Estimated by a model fitted to DFT

surrogate r2SCAN+rVV10 predicts that Pnma BaCO3(101) on Pnma NaMgF3(010) has a work of separation W_sep of 0.72 J m⁻².

surrogate r2SCAN+rVV10 gives the NaCl (100)/t-ZrO2 (100) interface a work of separation W_sep of 0.5 J m⁻².

surrogate r2SCAN+rVV10 predicts that I4/m Hf5Te4(100) on P63mc AlN(11-20) (remark: this method failed a lab check: work of separation) has a work of separation W_sep of 0.81 J m⁻².

surrogate r2SCAN+rVV10 predicts that I4/mcm SrS2(001) on Ima2 Ba2In2O5(100) has a work of separation W_sep of 2.34 J m⁻².

surrogate r2SCAN+rVV10 predicts that P42/mnm TaO2(110) on P6/mmm NdGa2(10-11) has a work of separation W_sep of 1.78 J m⁻².

surrogate r2SCAN+rVV10 predicts that R-3m SrSn2As2(0001) on Fm-3m Pd(111) has a work of separation W_sep of 2.25 J m⁻².

surrogate r2SCAN+rVV10 predicts that Bi (0001) in contact with C (111) (diamond structure) (remark: this method failed its lab check) has a work of separation W_sep of 0.39 J m⁻².

surrogate r2SCAN+rVV10 predicts that the TaSe3 (001)/YPt3 (110) interface has a work of separation W_sep of 2.08 J m⁻².

surrogate r2SCAN+rVV10 predicts that La(001) on Li-ended LiAlO2(101) (γ-LiAlO2 structure) (remark: this method failed a lab check: a work of adhesion's change between two substrates) has a work of separation W_sep of 0.79 J m⁻².

surrogate r2SCAN+rVV10 gives the ilmenite-type CaSnO3 (10-14)/CsPbCl3 (100) interface a work of separation W_sep of 0.93 J m⁻².

surrogate r2SCAN+rVV10 gives the HfB2 (10-11)/Pd2Ge (11-21) interface a work of separation W_sep of 2.86 J m⁻².

surrogate r2SCAN+rVV10 predicts that Na (110) in contact with TiC (001) (rock salt type) (remark: this method has passed no lab check, and failed one on pairs that react) has a work of separation W_sep of 0.93 J m⁻².

surrogate r2SCAN+rVV10 gives the LaLuO3 (100)/CaZrO3 (010) interface a work of separation W_sep of 1.47 J m⁻².

surrogate r2SCAN+rVV10 predicts that Pd (001) in contact with Ti5Si3 (10−10) (Mn5Si3 type) (remark: this method has passed no lab check, and failed one on pairs that react) has a work of separation W_sep of 4.78 J m⁻².

surrogate r2SCAN+rVV10 predicts that the TiB2 (10-11)/Ta2Ni (110) interface has a work of separation W_sep of 5.1 J m⁻².

surrogate r2SCAN+rVV10 predicts that Fddd BaAu2P4(001) on P42/mnm NiF2(110) has a work of separation W_sep of 0.62 J m⁻².

surrogate r2SCAN+rVV10 gives the Ti3AlC (100)/Cr (100) interface a work of separation W_sep of 4.05 J m⁻².

surrogate r2SCAN+rVV10 predicts that the PrPt2 (111)/Si (100) interface (remark: this method failed a lab check: work of separation) has a work of separation W_sep of 3.26 J m⁻².

surrogate r2SCAN+rVV10 predicts that F-43m GaP(100) on I-4 Cu2ZnSnS4(001) has a work of separation W_sep of 1.55 J m⁻².

surrogate r2SCAN+rVV10 predicts that Pm-3m BaSnO3(100) on Im-3 IrAs3(100) has a work of separation W_sep of 1.54 J m⁻².

surrogate r2SCAN+rVV10 gives Pnma CaH2(100) on I-42m Zr3GeO8(001) a work of separation W_sep of 2.03 J m⁻².

surrogate r2SCAN+rVV10 predicts that Fm-3m SrTe(100) on P-4m2 HgCdTe2(001) [zincblende (100)] has a work of separation W_sep of 0.51 J m⁻².

surrogate r2SCAN+rVV10 predicts that the LaInO3 (100)/PbS (110) interface has a work of separation W_sep of 0.99 J m⁻².

surrogate r2SCAN+rVV10 gives the Ti2O (01-11)/ScB12 (111) interface a work of separation W_sep of 6.18 J m⁻².